README: all listed values are machine-learned estimates of what the stated method would give and should not be cited as calculations or measurements. Some random noise has been added.

With exchange and correlation described by estimated r2SCAN+rVV10, the work of separation after relaxation for Al-ended 211 MAX-type Ti2AlC(0001) coated with Ag(111), with Cl at a coverage of 0.44 ML at the boundary (remark: this method has passed no lab check, and failed one on pairs that react) is 0.6 J/m2.
Within estimated r2SCAN, the segregation energy (final minus initial energy as the dopant leaves the semiconductor interior for the best interface site) for Al at a site normally held by Si in the interfacial region of CrGe (FeSi type)/Si(111) (remark: an idealized interface) comes to about -1.7 eV.
For a layer of Ru(0001) on a substrate of HfO2(001) (baddeleyite structure) with 0.15 ML of B sandwiched between them (remark: this method failed a lab check: a work of adhesion's change between two substrates), the work of separation at the estimated r2SCAN+rVV10 level of theory is about 2.0 J/m2.
Our estimated HSE06 estimate of the binding energy (energy released when two neutral defects form a neutral pair) for a defect pair in SnO with the Mg-on-Sn substitution next to Sc on the Sn sublattice is 0.4 eV.
[estimated r2SCAN+rVV10] The relaxed separation work (lower of the values for leaving the impurity on the film or on the substrate) for anti-CdI2-type Ta2C(01-12) coated with NiAl(110), with 8.8 atoms/nm² of F at the boundary (remark: this method has passed no lab check, and failed one on pairs that react) is 1.1 J/m².
The estimated HSE06 functional places the neutral binding energy (referenced to the two isolated neutral defects, positive if pairing is favoured) for Fe occupying one Ge site and substitutional Te on the O site in adjacent positions in the quartz-type GeO2 lattice at 2.33 eV.
Using estimated HSE06, we find that the pair binding strength (energy by which the neutral pair lies below its separate neutral constituents) for Se at a site normally held by As with the As monovacancy as its nearest neighbour in zinc-blende BAs is 0.70 eV.
As for the first-neighbour pair formed by Sc at a site normally held by Al and interstitial Zr in Al2O3 (R-3c), the association energy (energy released on pairing, with all species neutral) with estimated HSE06 comes out at 0.76 eV.
Estimated HSE06 interstitial-to-cluster binding energy for an extra vanadium atom between lattice sites attached to a cluster of three C substituted next to a vacancy in germanium (remark: all defects neutral): 5.1 eV.
The short answer is that the estimated HSE06 defect-defect binding energy for a defect pair in β-Ga2O3 with interstitial Cu next to the As-on-O substitution (remark: all defects neutral) is 1.5 eV.
The stepwise interstitial binding energy for Si containing Na at an interstitial site attached to a monovacancy with three Ge substituted in its first shell (remark: all defects neutral), according to estimated HSE06, is about 2.48 eV.
Result for an interstitial Al atom directly beside substitutional Sn on the Ge site in quartz-type GeO2 (remark: all defects neutral), estimated HSE06 level, binding energy: 1.84 eV.
The estimated HSE06 number for the interstitial-to-cluster binding energy of the C3V cluster in Ge (Fd-3m) with a single Ta interstitial attached (remark: all defects neutral) is 6.2 eV.
Estimated pair binding energy (neutral charge states, negative if unbound) for the 1NN complex of a single Mn atom replacing Ge with an extra Pd atom between lattice sites in SiGe, ordered as zinc blende (the real alloy is random) (estimated HSE06): about 1.65 eV.
For an overlayer of Zn(0001) on CrB-type NbB(111) with C at a dose of 7.3e14 cm^-2 at the buried interface (remark: this method has passed no lab check, and failed one on pairs that react), we find the estimated r2SCAN+rVV10 relaxed adhesion energy (work per area to split the interface, minimized over which surface keeps the impurity) to be 1.57 J/m2.
What does estimated r2SCAN+rVV10 give for the relaxed work of separation (cost per unit area of detaching the film, with the impurity on the more favourable face) of a layer of Cu(111) on a substrate of NiGe(210) (MnP structure) with Cl at a dose of 1.2e15 cm^-2 sandwiched between them (remark: this method has passed no lab check, and failed one on pairs that react)? 1.2 J/m².
Next is MnP-type NiSi(011) coated with Cu(111), with Cl at a coverage of 0.21 ML at the boundary (remark: not checked against measurements), where estimated r2SCAN puts the separation energy per unit area (after relaxation, impurity kept on the side that minimizes the energy) at 0.63 J/m².
